Surrogate-model predictions

ML-r2SCAN+rVV10 gives Hf3Si2(111) on an AlN(10-10) substrate (remark: this method failed a lab check: work of separation) a work of separation of 2.79 J/m².

ML-r2SCAN+rVV10 gives MnPt(101) on a CuAl2(110) substrate a work of separation of 3.36 J/m².

ML-r2SCAN+rVV10 predicts that LuIr2(110) on a Ru(0001) substrate has a work of separation of 4.36 J/m².

ML-r2SCAN+rVV10 gives ferroelectric orthorhombic HfO2(100) on a ScBO3(10-14) substrate a work of separation of 1.13 J/m².